Approximate values from a learned model for known or invented materials (not first-principles results).

Formula  Symmetry  Functional  α_V/3 at 300 K [ppm/°C]
orthorhombic BaIn2O4  #62  ML-r²SCAN  9.5